ML-HSE06 with spin–orbit coupling predicts that the GaAs0.0625Sb0.9375–InP heterointerface (substrate: GaAs(001)) (remark: this method failed a lab check) has a conduction band discontinuity ΔEc (positive if higher in InP) of -0.28 eV.

ML-r2SCAN+rVV10 gives BaAu2SnS4 (space group I222) an electron band mass of 0.41 m₀.

ML-DD-RSH-CAM predicts that Te vacancy in Li2YBiTe (space group R-3m) (remark: further charges may be stable) has a (0/-1) level relative to the valence band maximum of 1.12 eV.

ML-r2SCAN+rVV10 gives K2YSb (space group Cmcm, no. 63) an enthalpy of formation of -0.54 eV per atom.

ML-r2SCAN+rVV10 gives WSSe monolayer (Se side down) contacted by PtTe a work of adhesion W_adh for rigid separation of 0.33 J/m2.

ML-HSE06 predicts that Sr_{Cl} in C12H12Cl2N2O4S (space group P-1, no. 2) (remark: further charges may be stable) has a (+1/0) level relative to the valence band maximum of 2.42 eV.

ML-r²SCAN gives the (0001) surface of CdRhF6 (space group R-3) (from the bulk band edges) an ionization potential of 8.40 eV.

ML-r2SCAN+rVV10 predicts that the (010) surface plane of ThTcGe2 (space group Pnma, no. 62) has an E_surf of 1.54 J/m2.